Estimated by a model fitted to DFT

With surrogate hybrid DFT (HSE06), we obtain for Ca on Hf's site next to interstitial Be in monoclinic HfO2 in P21/c a binding energy Eb (Ca_{Hf}^{×} + Be_{i}^{••} ⇌ (Ca_{Hf}-Be_{i})^{••}, positive if bound) of 0.34 eV.

With ML-hybrid DFT (HSE06), we obtain for the potassium-chlorine pair (K_{i}–Cl_{C}) in β-carborundum a binding energy Eb (neutral pair from neutral constituents, positive if bound) of 0.31 eV.